Estimated by a model fitted to DFT

Within ML-predicted HSE06, a N atom occupying an O site next to Sc at a Hf site in polar orthorhombic HfO2 in Pca21 (remark: shallow levels aren't counted) is found to have a thermodynamic charge transition level (+2/+1) from the valence band of 1.9 eV.
Within ML-estimated HSE06, an Al atom occupying a Si site next to a Cl atom occupying a Si site in 4H-SiC in P63mc (remark: shallow levels aren't counted) is found to have a ε(-1/-2) referenced to the valence band edge of 2.91 eV.